CsTlMoSeS2 [C2/m] by ML-r2SCAN+rVV10 => mean electron effective mass 2.32 electron masses